A fitted model's guesses for real and hypothetical materials

[ML-r2SCAN meta-GGA] Sr10Hf2Zr3O20 [P1], (01-1) surface, from the bulk band edges: IP = 4.5 eV